Learned estimates of DFT results for possibly hypothetical materials (not simulated directly):

We ran ML-r²SCAN+U+rVV10 on MnGdI (P$\bar{3}$m1, No. 164) and found that its estimated E$_{g}$ is 0.00 eV.

We ran ML-r²SCAN+rVV10 on Ca14ScSbH15N7 (P21) and found that its E$_{form}$ is -0.90 eV atom⁻¹.

We ran ML-r²SCAN on YC2 on GaAs(110) and found that its interface energy per unit area is -0.22 J m⁻².

We ran ML-r²SCAN+rVV10 with HSE06 band edges on the Se self-interstitial in Mg$_{2}$SSe (I$\bar{4}$2d, No. 122) (remark: further charges may be stable) and found that its (+/0) thermodynamic transition level above the valence band edge is 0.77 eV.

When Al$_{2}$PtZr (Cmce, No. 64) is calculated with ML-r²SCAN, the modulus of rigidity is 73 GPa.

When bilayer NbPt2Te2 is calculated with ML-r²SCAN+rVV10 (remark: this method failed a lab check), the energy per unit area required to separate the layers is 0.401 J m⁻².

We ran ML-HSE on amorphous Si$_{0.96}$Sc$_{0.04}$O$_{1.053}$N$_{0.618}$ (remark: a learned potential made the glass) and found that its estimated gap with tail states is 4.32 eV.

When V$_{16}$Sr$_{8}$O$_{47}$Te (1 1 0) (P1, No. 1) is calculated with ML-r²SCAN, the surface energy is 0.49 J m⁻².

We ran ML-GGA-PBEsol on Mn$_{2}$YPN (1 1 0) (Cmcm, No. 63) and found that its surface energy is 2.07 J m⁻².

When P63/mmc NiAs(10-11) on Cmcm Al2TiO5(010) is calculated with ML-r²SCAN+rVV10 with HSE06 band edges (remark: this method failed a lab check), the barrier height Φ$_{Bn}$ is 0.74 eV.

When AlN(10$\bar{1}$0) with a WRh$_{3}$ overlayer is calculated with ML-r²SCAN with HSE06 band edges (remark: this method failed a lab check), the barrier height Φ$_{Bn}$ is 3.04 eV.

We ran ML-r²SCAN on Pb$_{3}$Bi$_{2}$In$_{3}$AcO$_{12}$ (1 0 0) (Pnma, No. 62) and found that its ionization potential (IP) is 5.09 eV.